Estimates, from a fitted model

# ML-estimated band gap [eV]
GaSe0.19Te0.81, 1.54
PCo1.5Ni0.5BiO6, 3.07
BaTiMo2S9, 0.95
Na2Er2SnS6, 2.46
FeIr(SeO3)3, 2.19
Be0.4Zn0.6O, 4.63
SrAl2Ge2O8, 5.65
Nb2SiAg2TeO11, 2.80